Machine-learning estimates, not calculations

* HfSi(001)/RbAlF₄(001) stack: ML-estimated r2SCAN+rVV10 (remark: this method failed a lab check: work of separation) work of separation 0.2 J/m²
* Ca₂ZnN₂(001)/MgTe₂(100) stack: ML-estimated r2SCAN+rVV10 work of separation 0.5 J/m²
* MoSi₂(001)/Ca₄Al₆O₁₃(100) stack: ML-estimated r2SCAN+rVV10 (remark: this method failed a lab check: work of separation) work of separation 1 J/m²
* ZnTe(100)/Sc₂S₃(001) stack: ML-estimated r2SCAN+rVV10 work of separation 0.5 J/m²